Machine-learning estimates, not calculations

Formula & Theory & Remark & Separation work [J/m²] \\
\hline
YSe(100) (Fm$\bar{3}$m) on BaTiO$_{3}$(100) (P4mm) & estimated r2SCAN+rVV10 & this method failed a lab check: work of separation & 2.64 \\
ScNi$_{2}$(111) (Fd$\bar{3}$m) on GaSb(111)B (F$\bar{4}$3m) & estimated r2SCAN+rVV10 & this method failed a lab check: work of separation & 2.68 \\